Formula & Symmetry & Case & Method & Remark & Result \\
\hline
hexagonal SnCs$_2$Ge$_3$O$_9$ & #176 & Ti atom occupying a Cs lattice site & ML-r2SCAN with HSE06 band edges & further charges may be stable & transition level above valence band (0/-1) 4.4 eV \\
V2TaO6 & P42/mnm & V and Ta on each other's sites, charge: 0 & ML-r2SCAN+U & - & energy to exchange two nearby atoms 0.3 eV \\
(103)-oriented tetragonal Al$_4$Mn$_3$ surface & #139 & - & ML-r2SCAN meta-GGA & - & surface energy 1.5 J/m² \\
film of AgCuS(110) on GdInO$_3$(10$\bar{1}$0) & - & - & ML-r2SCAN+rVV10 & this method failed a lab check & work of separation 1.1 J/m² \\